Machine-learning estimates for real and hypothetical materials (not first-principles results).

Formula; Space group; Theory; Static dielectric constant ε0
monoclinic Mn3O8Zn5; Pm, no. 6; ML-r2SCAN+U; 9